Estimates from a network trained on simulations (not first-principles results)

[ML-r²SCAN with HSE06 band edges] MgZnS2 [Pmc21], Ga on Mg's site (remark: further charges may be stable): (0/−) CTL above the VBM = 3.40 eV
[ML-r²SCAN, quasi-harmonic to first order] Pr3Th3PaO13 [P31m]: r²SCAN orientation-averaged coefficient of linear thermal expansion at 300 K = 9.3 ppm/K
[an ML model of a dielectric-dependent hybrid + spin-orbit coupling] KTa0.25Nb0.75O3/BiInO3 interface, strained to KTaO3 (001) (remark: this method failed a lab check): conduction band discontinuity ΔEc (positive if higher in BiInO3) = 1.26 eV
[ML-HSE06 + spin-orbit coupling] InAs0.3125P0.6875/In0.125Ga0.875As interface, strained to InP (001) (remark: this method failed a lab check): conduction band discontinuity ΔEc (positive if higher in In0.125Ga0.875As) = -0.05 eV